non-crystalline Al–Ga–P–O (32.8 at.% Al, 3.9 at.% Ga, 2.3 at.% P and 60.9 at.% O); ML-r²SCAN+rVV10 (remark: a learned potential made the glass); density: 3.32 g/cm³
non-crystalline Hf–Al–Y–O (14.5 at.% Hf, 13.7 at.% Al, 8.9 at.% Y and 62.9 at.% O); ML-r²SCAN+rVV10 (remark: a learned potential made the glass); density: 6.47 g/cm³
non-crystalline AsTe (atomic ratio As:Te = 8:92); ML-r²SCAN+rVV10 (remark: a learned potential made the glass); density: 5.70 g/cm³
amorphous Fe58B35Y7; ML-r²SCAN (remark: a learned potential made the glass); density: 6.55 g/cm³